Approximate values from a learned model for real and hypothetical materials (not simulated directly):

Calculations on TiPd₂Zn₃ intermetallic in P4mm with ML-r2SCAN yield an estimated band gap of 0.0 eV.

With ML-r2SCAN+rVV10, we obtain for two-layer As₂S₃ (bulk space group 2) (remark: this method failed a lab check) a work of separation of 0.26 J m⁻².

Calculations on interstitial Mg in Mg3HgSe4 in P-43m with ML-HSE06 (remark: further charges may be stable) yield a (0/1+) CTL above the VBM of 2.3 eV.

With ML-HSE06+SOC, we obtain for the InAs/Zn₀.₅Cd₀.₅S₀.₁₂₅Se₀.₄₃₇₅Te₀.₄₃₇₅ heterojunction grown on InAs(001) (remark: this method failed a lab check) a CBO (Zn₀.₅Cd₀.₅S₀.₁₂₅Se₀.₄₃₇₅Te₀.₄₃₇₅ relative to InAs) of 0.7 eV.

With ML-r2SCAN, quasi-harmonic to first order, we obtain for Sc₈Ga₂Fe₃Pd intermetallic in Pmn2₁ a direction-averaged linear expansion coefficient αL(300 K) computed with the r2SCAN functional of 12 ppm/°C.

Calculations on KZn₂Ga intermetallic in Pnma with ML-r2SCAN+rVV10 yield an estimated band gap of 0.0 eV.

With ML-r2SCAN, we obtain for amorphous SiO₂/HfO₂ with a mixed-oxide dipole layer (75% Mo, 25% Be) (remark: a learned potential made the glass; this method failed a lab check; the HfO2 is largely crystalline) a ΔVth of -0.12 V.

With ML-r2SCAN, we obtain for a HfNb/a-Al₂O₃ gate stack (remark: a learned potential made the glass; this method failed a lab check) a metal gate effective work function of 3.7 eV.